Zr$_{12}$Hf$_{3}$Sn in No. 123; ML-DFT-r2SCAN; formation energy: -0.05 eV per atom
Na$_{2}$BeGeAs$_{2}$ in No. 4; ML-DFT-r2SCAN; mean linear thermal expansion at 300 K: 18.9 ppm/K
Li$_{5}$VO$_{4}$ in No. 2; ML-r2SCAN+U; electron effective mass: 12.1 electron masses
Ta$_{2}$AlC contact to Si(001), with H segregation; ML-r2SCAN with HSE06 band edges (remark: this method failed a lab check); electron barrier: 0.28 eV
HfRe$_{2}$N$_{2}$ in No. 71; ML-r2SCAN, quasi-harmonic to first order; mean linear thermal expansion at 300 K by r2SCAN: 5.2 10⁻⁶/K
K$_{4}$BN$_{2}$Cl(1$\bar{1}$1) surface in No. 2; ML-DFT-r2SCAN; ionization energy: 1.95 eV
B solute in Ta at 900 K; ML-DFT-r2SCAN; free energy of segregation to grain boundaries: -2.53 eV
Y$_{3}$Ga$_{5}$O$_{12}$ in No. 230, Ga$_{\mathrm{Y}}$ center; ML-r2SCAN with HSE06 band edges (remark: further charges may be stable); transition level above valence band (+1/0): 1.05 eV